Approximate values from a learned model for known or invented materials.

VCr₂Pd₉ (P4/mmm, tetragonal) was studied in ML-r2SCAN meta-GGA, where its C11 equals 221 GPa. V₃Ni₂Ir₃ (Immm, orthorhombic) was studied in ML-r2SCAN meta-GGA, where its atomization energy per atom with SOC equals 5.71 eV atom⁻¹. Within ML-HSE06 hybrid DFT, CsCe(SO₄)₂ (P3̄, trigonal) is found to have an estimated minimum direct band gap of 4.68 eV. Within ML-r2SCAN meta-GGA, ZrSc₂Sb₄Pb₃O₁₄ (P1̄, triclinic) (at 300 K) is found to have a phonon thermal diffusivity D_ph of 0.65 mm²/s. Within ML-r2SCAN+U and HSE06, MnAl₂MoO₈ (Cmmm, orthorhombic) is found to have an electronic polarizability of 16.6 Å³ per formula unit. TcSbS₂F₈ (P2₁/c, monoclinic) was studied in ML-r2SCAN+rVV10 shifted to the HSE06 gap, where its E_onset (direct absorption, α = 10/μm) equals 3.23 eV. SnMg₈Pt₆ (Pmmm, orthorhombic) was studied in ML-r2SCAN meta-GGA, where its ε_2 at 1.5 eV excluding the intraband (Drude) term equals 21.1. Within ML-r2SCAN shifted to the HSE06 gap, CsGa₂VO₆ (C2/c, monoclinic) is found to have an E_onset (direct absorption, α = 1/μm) of 5.00 eV.